# Output of a DFT surrogate for known or invented materials

ML-r2SCAN meta-GGA predicts that LaRhSi (space group P21/c) has a reflectance (λ = 650 nm) of 50.2 %.
ML-r2SCAN meta-GGA predicts that Fe2Ni5Zn (space group #139) has a reflectance (λ = 650 nm) of 65.4 %.
ML-r2SCAN meta-GGA predicts that Ba4Ag (space group Pm-3m) has a reflectance (λ = 650 nm) of 64.7 %.
ML-r2SCAN meta-GGA gives CaPdGa9 (space group #194) a reflectance (λ = 650 nm) of 72.5 %.
ML-r2SCAN meta-GGA gives Hf4PtGa3 (space group #25) a reflectance (λ = 650 nm) of 53.3 %.
ML-r2SCAN meta-GGA predicts that Li5Al4Co3Cu4 (space group I4/mmm) has a reflectance (λ = 650 nm) of 62.8 %.
ML-r2SCAN meta-GGA predicts that Os2GaB2 (space group #139) has a reflectance (λ = 650 nm) of 35.0 %.
ML-r2SCAN meta-GGA predicts that Ni4P2Ir4Au (space group #164) has a reflectance (λ = 650 nm) of 60.1 %.
ML-r2SCAN meta-GGA gives In2Ta4N5 (space group #187) a reflectance (λ = 650 nm) of 47.9 %.
ML-r2SCAN meta-GGA predicts that MnAu6Sn (space group #12) has a reflectance (λ = 650 nm) of 69.7 %.
ML-r2SCAN meta-GGA predicts that NbTi3 (space group #25) has a reflectance (λ = 650 nm) of 60.8 %.
ML-r2SCAN meta-GGA predicts that ScNi3Ge2 (space group #62) has a reflectance (λ = 650 nm) of 53.6 %.